Predictions of a model fitted to DFT for known or invented materials (not first-principles results)

ML-r²SCAN+rVV10 gives Ga2I3 (P-31m) a mean phonon frequency of 92 cm^-1.
ML-r²SCAN+rVV10 gives CrNbTe4S (P21/m) a mean phonon frequency of 152 cm^-1.
ML-r²SCAN+U+rVV10 predicts that CaCu2B2O6 (C2/m) has a mean phonon frequency of 489 cm^-1.
ML-DFT (r2SCAN) predicts that Al2MgSe3S (Pnma) has a mean phonon frequency of 215 cm^-1.
ML-DFT (r2SCAN) predicts that Sn2CaO5 (Pbam) has a mean phonon frequency of 354 cm^-1.
ML-DFT (r2SCAN) predicts that Au2Ag2Al3 (I4/mmm) has a mean phonon frequency of 152 cm^-1.
ML-DFT (r2SCAN) gives Ni2Zn (Pnma) a mean phonon frequency of 191 cm^-1.
ML-DFT (r2SCAN) gives CaIrO3 (calcium iridate) (P6_322) a mean phonon frequency of 346 cm^-1.